Surrogate-model predictions

zinc-blende GaAs, nearest-neighbour pair of the Sc_Ga substitutional defect and one Ag atom in place of a host Ga atom | ML-HSE06 (remark: shallow levels aren't counted) | energy of the -1/-2 transition above the valence band top 0.58 eV